Mg8Cr2Zn (Immm) by ML-r2SCAN meta-GGA => Im ε_inter at ħω = 0.5 eV 82
Pb3As6O6N8 (P-3) by ML-r2SCAN shifted to the HSE06 gap+SOC => refractive index in the long-wavelength limit 2.21
Ca5IrAu4 (P4/mmm) by ML-r2SCAN meta-GGA => 700–1350 nm absorption cross section per volume of a sphere in water in the small-particle limit 5.46 μm²/μm³
HfFe7NiB7 (I4mm) by ML-r2SCAN meta-GGA => crystal density 8.09 g/cm3
NaTiOsPdF12 (R-3) by ML-r2SCAN meta-GGA => phonon free energy at 298 K 13 meV atom⁻¹
BiAl(BO3)2 (R-3) by ML-r2SCAN meta-GGA => crystal density 5.87 g/cm3
SrMg2Zn6 (Fm-3m) by ML-r2SCAN meta-GGA => Im ε_inter at ħω = 1.5 eV 34.2
Y10Sn2AsP3Se6 (C2/m) by ML-r2SCAN meta-GGA => Im ε_inter at ħω = 3 eV 6.87
SrCu2GeS4 (I-42m) by ML-r2SCAN and r2SCAN+rVV10 => vibrational part of the static dielectric constant 3.85
YRuIn (P-62m) by ML-r2SCAN meta-GGA => optical dielectric constant (real part, 633 nm) -2.9
LaNiAsP (I4/mmm) by ML-r2SCAN meta-GGA => 700–1350 nm absorption cross section per volume of a sphere in water in the small-particle limit 7.66 μm²/μm³
C2/c Cu6Sn5(100) on F-43m AlSb(110) by ML-r2SCAN+rVV10 with HSE06 band edges (remark: this method failed a lab check) => Φ_Bp 0.53 eV